Predictions of a model fitted to DFT for known or invented materials

[ML-r2SCAN+rVV10 with HSE06 band edges] Zr5Ge3(0001) [P6_3/mcm] on top of MoO2(0001) [P6_3/mmc] (remark: this method failed a lab check): electron Schottky barrier = 0.67 eV
[ML-r2SCAN+rVV10 with HSE06 band edges] CuZn(110) on CaWO4(112) (scheelite structure): electron Schottky barrier = 1.34 eV